Estimated by a model fitted to DFT

We ran ML-estimated r²SCAN+rVV10 on cubic TiRu(111) on top of fcc Cu(100) and found that its separation work is 3.6 J/m2.
When orthorhombic YSi(010) on top of cubic RuSi(110) is calculated with ML-estimated r²SCAN+rVV10 (remark: this method failed a lab check: work of separation), the separation work is 2.77 J/m2.
When α-W(110) on top of orthorhombic SrSn(001) is calculated with ML-estimated r²SCAN+rVV10, the separation work is 2.03 J/m2.
We ran ML-estimated r²SCAN+rVV10 on B2 HoMg(100) on top of cubic Fe4N(100) and found that its separation work is 3.37 J/m2.
We ran ML-estimated r²SCAN+rVV10 on antiperovskite Ti3AlC(100) on top of cubic SnF3(110) (remark: this method failed a lab check: work of separation) and found that its separation work is 2.23 J/m2.
We ran ML-estimated r²SCAN+rVV10 on cubic MgS(100) on top of orthorhombic ZnSiN2(010) and found that its separation work is 2.09 J/m2.
We ran ML-estimated r²SCAN+rVV10 on cubic YPd3(110) on top of orthorhombic MoO3(100) (remark: this method failed a lab check: work of separation) and found that its separation work is 2.36 J/m2.
We ran ML-estimated r²SCAN+rVV10 on tetragonal LaOCl(001) on top of orthorhombic CuSbS2(001) and found that its separation work is 0.22 J/m2.